Surrogate-model predictions

{"formula": "cubic ScS(100)/tetragonal Cr₅B₃(001)", "xc": "ML-predicted r2SCAN+rVV10", "work of separation [J/m²]": 3.25}
{"formula": "hexagonal Zr₃Al₃C₅(0001)/trigonal BaMg₂As₂(101̄1)", "xc": "ML-predicted r2SCAN+rVV10", "remark": "this method failed a lab check: work of separation", "work of separation [J/m²]": 1.02}
{"formula": "cubic SrS(100)/orthorhombic Ag₂SeO₄(001)", "xc": "ML-predicted r2SCAN+rVV10", "work of separation [J/m²]": 0.87}
{"formula": "A15 Nb₃Te(100)/hexagonal NiSb(101̄0)", "xc": "ML-predicted r2SCAN+rVV10", "work of separation [J/m²]": 2.61}
{"formula": "α-Al(111)/cubic K₂PdCl₆(110)", "xc": "ML-predicted r2SCAN+rVV10", "remark": "this method failed a lab check: work of separation", "work of separation [J/m²]": 1.25}
{"formula": "Pm-3m MgPd(110) on Fd-3m LuRh2(110)", "xc": "ML-predicted r2SCAN+rVV10", "work of separation [J/m²]": 2.98}
{"formula": "hexagonal TaS₂(0001)/α-W(111)", "xc": "ML-predicted r2SCAN+rVV10", "work of separation [J/m²]": 2.35}
{"formula": "tetragonal Cr₅B₃(101)/orthorhombic YGe(001)", "xc": "ML-predicted r2SCAN+rVV10", "work of separation [J/m²]": 3.04}